Machine-learning estimates, not calculations

Formula & Functional & Remark & Work of separation [J/m²] \\
\hline
ScRh3 (110)/CaI2 (0001) stack & ML-predicted r²SCAN+rVV10 & this method failed a lab check: work of separation & 0.65 \\
F-43m CdSe(110) on I4/mcm RbN3(001) & ML-predicted r²SCAN+rVV10 & - & 0.57 \\
PdGe (101)/ZnCr2O4 (110) stack & ML-predicted r²SCAN+rVV10 & this method failed a lab check: work of separation & 1.57 \\
TbMg (100)/ScPd3 (110) stack & ML-predicted r²SCAN+rVV10 & - & 3.76 \\
Sn (100)/AgScO2 (01-12) stack & ML-predicted r²SCAN+rVV10 & this method failed a lab check: work of separation & 0.74 \\
fcc Co (110)/ScAlO3 (100) stack & ML-predicted r²SCAN+rVV10 & this method failed a lab check: work of separation & 1.97 \\
Mo2N (001)/NbB (001) stack & ML-predicted r²SCAN+rVV10 & - & 4.2 \\
hexagonal La (0001)/Co2Si (001) stack & ML-predicted r²SCAN+rVV10 & - & 3.4 \\
Ba (110)/BiOCl (001) & ML-predicted r²SCAN+rVV10 & this method failed a lab check: a work of adhesion's change between two substrates & 0.94 \\
CaPtO3 (010)/Sr2NBr (10-14) stack & ML-predicted r²SCAN+rVV10 & - & 2.26 \\
SrCN2 (11-20)/CrN (100) stack & ML-predicted r²SCAN+rVV10 & - & 1.11 \\
CoPt (001)/SiTe2 (01-11) stack & ML-predicted r²SCAN+rVV10 & - & 3.41 \\
Pm-3m RuAl(110) on P6/mmm TiB2(10-11) & ML-predicted r²SCAN+rVV10 & - & 4.66 \\
Sn (110)/NdHg (110) stack & ML-predicted r²SCAN+rVV10 & - & 1.69 \\
Zr (0001)/bixbyite-structured In2O3 (110) & ML-predicted r²SCAN+rVV10 & this method failed a lab check: a work of adhesion's change between two substrates & 3.98 \\
I41/amd In2S3(001) on Pna21 MgGeN2(010) & ML-predicted r²SCAN+rVV10 & - & 1.34 \\